Machine-learning estimates, not calculations

Ca(110) (Fm$\bar{3}$m) on top of ThRh$_3$(111) (Pm$\bar{3}$m)
functional: surrogate r2SCAN+rVV10
work of separation: 2.35 J m⁻²

SrTl(111) (Pm$\bar{3}$m) on top of PtCoO$_2$(0001) (R$\bar{3}$m)
functional: surrogate r2SCAN+rVV10
work of separation: 3.63 J m⁻²

I41md NbP(103) on P-3m1 SiTe2(10-10)
functional: surrogate r2SCAN+rVV10
work of separation: 1.05 J m⁻²

TiAlN$_2$(110) (P4/mmm) [rock salt (100)] on top of SrO(100) (Fm$\bar{3}$m)
functional: surrogate r2SCAN+rVV10
remark: this method failed a lab check: work of separation
work of separation: 0.76 J m⁻²

BaSiF$_6$(10$\bar{1}$0) (R$\bar{3}$m) on top of BaTe(100) (Fm$\bar{3}$m)
functional: surrogate r2SCAN+rVV10
work of separation: 0.37 J m⁻²

Ir(111) (Fm$\bar{3}$m) on top of Ba$_3$MgNb$_2$O$_9$(11$\bar{2}$0) (P$\bar{3}$m1)
functional: surrogate r2SCAN+rVV10
remark: this method failed a lab check: work of separation
work of separation: 1.55 J m⁻²

Hf(0001) (P6$_3$/mmc) on top of CaCd$_2$Sb$_2$(01$\bar{1}$1) (P$\bar{3}$m1)
functional: surrogate r2SCAN+rVV10
remark: this method failed a lab check: work of separation
work of separation: 2.01 J m⁻²

VIr$_3$(110) (Pm$\bar{3}$m) on top of RbHoO$_2$(10$\bar{1}$4) (R$\bar{3}$m)
functional: surrogate r2SCAN+rVV10
remark: this method failed a lab check: work of separation
work of separation: 1.62 J m⁻²

HfH$_2$(101) (I4/mmm) on top of ZnF$_2$(101) (P4$_2$/mnm)
functional: surrogate r2SCAN+rVV10
remark: this method failed a lab check: work of separation
work of separation: 1.65 J m⁻²

HoS(100) (Fm$\bar{3}$m) on top of VIr$_3$(111) (Pm$\bar{3}$m)
functional: surrogate r2SCAN+rVV10
work of separation: 2.52 J m⁻²

P4/mmm CuAu(110) on P63/mmc PtSn(10-10)
functional: surrogate r2SCAN+rVV10
work of separation: 1.89 J m⁻²

Pm-3m LaPd3(110) on Pm-3m TiTc(100)
functional: surrogate r2SCAN+rVV10
work of separation: 3.8 J m⁻²

Au(001) in contact with orthorhombic perovskite-structured CaZrO$_3$(001)
functional: surrogate r2SCAN+rVV10
remark: this method failed a lab check: a work of adhesion's change between two substrates
work of separation: 0.94 J m⁻²

Sn(100) on C(111) (diamond structure)
functional: surrogate r2SCAN+rVV10
remark: this method failed its lab check
work of separation: 0.48 J m⁻²

RbErS$_2$(10$\bar{1}$4) (R$\bar{3}$m) on top of SrAgP(10$\bar{1}$0) (P6$_3$/mmc)
functional: surrogate r2SCAN+rVV10
work of separation: 0.7 J m⁻²

F-43m NiMnSb(111) on P4/mmm CoPt(001)
functional: surrogate r2SCAN+rVV10
work of separation: 4.07 J m⁻²

Ag$_3$PS$_4$(010) (Pmn2$_1$) on top of SrAgP(0001) (P6$_3$/mmc)
functional: surrogate r2SCAN+rVV10
work of separation: 0.9 J m⁻²

BaAu$_2$O$_4$(112) (I4$_1$/a) on top of ZrSe$_3$(001) (P2$_1$/m)
functional: surrogate r2SCAN+rVV10
work of separation: 1.17 J m⁻²

PdHg(101) (P4/mmm) on top of Zr$_3$Al$_3$C$_5$(0001) (P6$_3$/mmc)
functional: surrogate r2SCAN+rVV10
work of separation: 2.75 J m⁻²

CdS(100) (F$\bar{4}$3m) on top of CuFeO$_2$(01$\bar{1}$2) (R$\bar{3}$m)
functional: surrogate r2SCAN+rVV10
work of separation: 0.77 J m⁻²

CuAl(11$\bar{2}$) (C2/m) on top of PbS(100) (Fm$\bar{3}$m)
functional: surrogate r2SCAN+rVV10
remark: this method failed a lab check: work of separation
work of separation: 1.11 J m⁻²

Sr$_2$In$_2$O$_5$(100) (Ima2) on top of Ba$_2$In$_2$O$_5$(100) (Ima2)
functional: surrogate r2SCAN+rVV10
work of separation: 4.5 J m⁻²

NbTe$_2$(10$\bar{1}$) (C2/m) on top of In(001) (I4/mmm)
functional: surrogate r2SCAN+rVV10
work of separation: 0.68 J m⁻²

Cu$_2$GeTe$_3$(101) (Imm2) on top of ZnCl$_2$(100) (Pna2$_1$)
functional: surrogate r2SCAN+rVV10
remark: this method failed a lab check: work of separation
work of separation: 0.57 J m⁻²

Ru(10$\bar{1}$1) (P6$_3$/mmc) on top of Zr(0001) (P6$_3$/mmc)
functional: surrogate r2SCAN+rVV10
work of separation: 5.58 J m⁻²

TiAl$_3$(001) (I4/mmm) on top of ErSb(100) (Fm$\bar{3}$m)
functional: surrogate r2SCAN+rVV10
work of separation: 1.88 J m⁻²

P63/mmc Zr(0001) on Cmcm FeAl6(111)
functional: surrogate r2SCAN+rVV10
work of separation: 3.34 J m⁻²

Bi$_4$Se$_3$(0001) (R$\bar{3}$m) on top of Rh(111) (Fm$\bar{3}$m)
functional: surrogate r2SCAN+rVV10
work of separation: 1.69 J m⁻²

MnGa(001) (P4/mmm) on top of CoB(210) (Pnma)
functional: surrogate r2SCAN+rVV10
work of separation: 4.16 J m⁻²

Pm-3m LaMg(100) on Pnma Nb2C(011)
functional: surrogate r2SCAN+rVV10
work of separation: 2.34 J m⁻²

Ag(001) in contact with C-terminated antiperovskite-structured Ti$_3$AlC(111)
functional: surrogate r2SCAN+rVV10
remark: this method has passed no lab check, and failed one on pairs that react
work of separation: 2.39 J m⁻²

HfSi(210) (Pnma) on top of PdCoO$_2$(0001) (R$\bar{3}$m)
functional: surrogate r2SCAN+rVV10
work of separation: 4.95 J m⁻²